Predictions of a model fitted to DFT for known or invented materials (not calculations).

MnZr₂(SO₄)₃ in R-3c
functional: ML-r2SCAN+U
hole mass (in the ab plane): 4.3 m_e

Sc3O3Se in R-3
functional: ML-DFT-r2SCAN
hole mass (in the ab plane): 3.6 m_e

LaFeN2 in P3121
functional: ML-DFT-r2SCAN
hole mass (in the ab plane): 5.2 m_e

CdMnS₂ in P3m1
functional: ML-DFT-r2SCAN
hole mass (in the ab plane): 1.80 m_e

CaRuO₄ in I4₁/amd
functional: ML-DFT-r2SCAN
hole mass (in the ab plane): 7.0 m_e

MgZn₂As₂ in P-3m1
functional: ML-DFT-r2SCAN
hole mass (in the ab plane): 0.53 m_e

Rb₂SBr₄ in P4₃2₁2
functional: ML-r2SCAN+rVV10
hole mass (in the ab plane): 11.2 m_e

Sr₄Mn₃TlAgBr₁₆ in R3
functional: ML-r2SCAN+U+rVV10
hole mass (in the ab plane): 4.7 m_e

Ba₅Ta₂O₉I₂ in P6₃/mmc
functional: ML-DFT-r2SCAN
hole mass (in the ab plane): 1.39 m_e

Y7RhI12 in R-3
functional: ML-r2SCAN+rVV10
hole mass (in the ab plane): 2.83 m_e

RbPbInBr6 in P-31c
functional: ML-r2SCAN+rVV10
hole mass (in the ab plane): 12.1 m_e

Nd₃MnAlO₇ in P6₃
functional: ML-DFT-r2SCAN
hole mass (in the ab plane): 10.0 m_e

CdPb3Br8 in R-3m
functional: ML-r2SCAN+rVV10
hole mass (in the ab plane): 1.88 m_e

TlCoInCl₆ in P312
functional: ML-r2SCAN+U+rVV10
hole mass (in the ab plane): 1.81 m_e

NaCuAlF₆ in P-31c
functional: ML-DFT-r2SCAN
hole mass (in the ab plane): 29.4 m_e

BaNb2O6 in P-31m
functional: ML-DFT-r2SCAN
hole mass (in the ab plane): 1.48 m_e